These calculated values have been blurred a little, so none is exact

monoclinic hafnium oxide, Sn_{Hf}–In_{Hf} complex; approximate HSE06; binding energy (positive if they attract) (between neutral defects): -0.02 eV
4H-silicon carbide, Cᵢ–S_{C} complex; approximate HSE06 (remark: S_C–C_i(-1) has rearranged away from the named sites); binding energy (positive if they attract) (S_C(0) + C_i(-1) → S_C–C_i(-1)): 2.48 eV
α-quartz silica (P3₂21), Ge_{Si}–Ge_{Si} complex; approximate HSE06 (remark: Ge_Si–Ge_Si(-2) has rearranged away from the named sites; some electrons of Ge_Si–Ge_Si(-2) may be the host's own; the host may rearrange around Ge_Si–Ge_Si(-2)); binding energy (positive if they attract) (Fermi level at the conduction band's bottom): 0.43 eV
silicon (Si), Pt_{Si}–Bi_{Si} complex; approximate HSE06; binding energy (positive if they attract) (between neutral defects): 0.9 eV
α-quartz GeO2 (P3121), Y on Ge's site next to a vacancy of O; approximate HSE06 (remark: a lower state of Y_Ge–v_O(+2) may be missing; Y_Ge can rearrange into a lower defect); binding energy (positive if they attract) (Y_Ge(0) + v_O(+2) → Y_Ge–v_O(+2)): 1.98 eV
corundum (alumina), v_{Al}–Ga_{Al} complex; approximate HSE06 (remark: Ga_Al–v_Al(+2) can rearrange into a lower defect; Ga_Al–v_Al can rearrange into a lower defect; v_Al(+2) can rearrange into a lower defect; the host may rearrange around v_Al(+2); v_Al can rearrange into a lower defect); binding energy (positive if they attract) (Ga_Al(0) + v_Al(+2) → Ga_Al–v_Al(+2)): 0.1 eV
monoclinic ordered Hf₀.₅Zr₀.₅O₂ (Pc), Sc_{Hf}–F_{O} complex, an ordered alloy; approximate HSE06; binding energy (positive if they attract) (Fermi level at the conduction band's bottom): 0.04 eV
monoclinic gallium oxide, v_{Ga}–S_{O} complex; approximate HSE06 (remark: S_O–v_Ga can rearrange into a lower defect; v_Ga can rearrange into a lower defect); binding energy (positive if they attract) (S_O(0) + v_Ga(0) → S_O–v_Ga(0)): 4.26 eV
beta-silicon nitride, Hf_{Si}–Hf_{Si} complex; approximate HSE06 (remark: some electrons of Hf_Si–Hf_Si(-3) may be the host's own; some electrons of Hf_Si(-2) may be the host's own); binding energy (positive if they attract) (Fermi level at the conduction band's bottom): -0.68 eV
gallium nitride (GaN), Sc_{Ga}–Mn_{Ga} complex; approximate HSE06; binding energy (positive if they attract) (Fermi level at the conduction band's bottom): 0.11 eV
BN (F-43m), Be on B's site next to C on B's site; approximate HSE06; binding energy (positive if they attract) (Fermi level at the valence band's top): 0.85 eV
InGaZnO4 (P2/m), Al on Zn's site next to Ga on Zn's site, an ordered alloy; approximate HSE06; binding energy (positive if they attract) (Fermi level at the conduction band's bottom): -0.56 eV
aluminum nitride (AlN), v_{Al}–Zn_{Al} complex; approximate HSE06 (remark: Zn_Al–v_Al(+1) can rearrange into a lower defect; Zn_Al–v_Al can rearrange into a lower defect; v_Al can rearrange into a lower defect); binding energy (positive if they attract) (Fermi level at the valence band's top): 0 eV